# Predictions of a model fitted to DFT (not calculations)

When tetragonal Mg-La-Zn compound MgLaZn (I4/mmm) is calculated with ML-r2SCAN, the interband contribution to ε_2 at 1.25 eV is 34. When tetragonal Fe₂Co₂NiAuAl₂ (P4̄m2) is calculated with ML-r2SCAN, the interband contribution to ε_2 at 1.25 eV is 12. When monoclinic Rh-Fe-Ga compound Rh₂FeGa₈ (Cm) is calculated with ML-r2SCAN, the interband contribution to ε_2 at 1.25 eV is 31. When orthorhombic Ni-Ta compound Ni₃Ta (Pmmn) is calculated with ML-r2SCAN, the interband contribution to ε_2 at 1.25 eV is 31. We ran ML-r2SCAN on cubic Y-Hg-Rh-Ir compound YHgRhIr (F4̄3m) and found that its interband contribution to ε_2 at 1.25 eV is 28. When orthorhombic Ta-Al-Ca compound Ta₆Al₅Ca (Immm) is calculated with ML-r2SCAN, the interband contribution to ε_2 at 1.25 eV is 33. We ran ML-r2SCAN on orthorhombic barium silver antimonide BaAg₂Sb₂ (Cmcm) and found that its interband contribution to ε_2 at 1.25 eV is 13. When orthorhombic La-In-Cr compound La₂InCr₅ (Amm2) is calculated with ML-r2SCAN, the interband contribution to ε_2 at 1.25 eV is 28. When Sc8MgRh2 (C2/m) is calculated with ML-r2SCAN, the interband contribution to ε_2 at 1.25 eV is 28. When tetragonal Sc₂Be₂Bi₄PtRh₁₄ (P4mm) is calculated with ML-r2SCAN, the interband contribution to ε_2 at 1.25 eV is 43. When monoclinic calcium cobalt platinum germanide Ca₂CoPt₄Ge₂ (Cm) is calculated with ML-r2SCAN, the interband contribution to ε_2 at 1.25 eV is 30. When tetragonal Sn₅GeBi₂PtAu₆ (P4/mmm) is calculated with ML-r2SCAN+rVV10, the interband contribution to ε_2 at 1.25 eV is 37.